Surrogate-model predictions

When cubic GaSb(110) on a stannite-type Cu₂CdSnTe₄(001) substrate is calculated with ML-r2SCAN+rVV10, the separation work is 0.36 J m⁻².

When tetragonal SnO₂(101) on a rhombohedral KPrS₂(10-14) substrate is calculated with ML-r2SCAN+rVV10, the separation work is 0.94 J m⁻².

When Pm-3m Ti3AlN(110) on Cmc21 BaZnF4(010) is calculated with ML-r2SCAN+rVV10 (remark: this method failed a lab check: work of separation), the separation work is 1.64 J m⁻².

We ran ML-r2SCAN+rVV10 on cubic FeRh(100) on a trigonal MgAl₂C₂(0001) substrate (remark: this method failed a lab check: work of separation) and found that its separation work is 2.84 J m⁻².

We ran ML-r2SCAN+rVV10 on Pnma Ni2Ge(001) on Pa-3 PdSb2(110) and found that its separation work is 3.28 J m⁻².

We ran ML-r2SCAN+rVV10 on tetragonal Pd₄S(001) on a β-Co(111) substrate and found that its separation work is 3.27 J m⁻².

We ran ML-r2SCAN+rVV10 on hexagonal LaZn₅(0001) on a monoclinic MoO₂(10-1) substrate and found that its separation work is 2.02 J m⁻².

We ran ML-r2SCAN+rVV10 on CrSi2-type TaGe₂(0001) on an orthorhombic Ca₂Ge(100) substrate (remark: this method failed a lab check: work of separation) and found that its separation work is 1.49 J m⁻².

When tetragonal Pt₂Si(100) on a body-centered cubic Na(111) substrate is calculated with ML-r2SCAN+rVV10, the separation work is 1.91 J m⁻².

When P6/mmm LaZn5(0001) on P3221 SiO2(10-10) is calculated with ML-r2SCAN+rVV10 (remark: this method failed a lab check: work of separation), the separation work is 2.71 J m⁻².

We ran ML-r2SCAN+rVV10 on P42/mnm TaO2(100) on P-62m Pt2Ge(10-11) and found that its separation work is 1.37 J m⁻².

When half-Heusler NbFeSb(100) on an orthorhombic SrHfO₃(010) substrate is calculated with ML-r2SCAN+rVV10, the separation work is 1.7 J m⁻².